Estimated by a model fitted to DFT

Compound, Functional, Remark, Work of separation [J/m²]
Im-3m Ta(110) on Fdd2 Y3Ge5(001), ML-r²SCAN+rVV10, -, 3.3
cubic LuPd(110) with an A15 Nb3Au(110) overlayer, ML-r²SCAN+rVV10, -, 3.2
tetragonal ZnSnAs2(110) with a cubic RuAl(111) overlayer, ML-r²SCAN+rVV10, this method failed a lab check: work of separation, 3.4
cubic ZrN(100) with a rhombohedral Y2C(0001) overlayer, ML-r²SCAN+rVV10, -, 1.9
cubic Li2S(111) with a hexagonal CdS(10-10) overlayer, ML-r²SCAN+rVV10, -, 0.6
bcc Mo(100) with a trigonal Ni2In3(01-11) overlayer, ML-r²SCAN+rVV10, -, 3.8
P63/mmc Ti3Al(10-10) on I4/mmm NbPd3(112), ML-r²SCAN+rVV10, -, 4.4
cubic AlSb(110) with an orthorhombic Ge2ON2(110) overlayer, ML-r²SCAN+rVV10, -, 1.4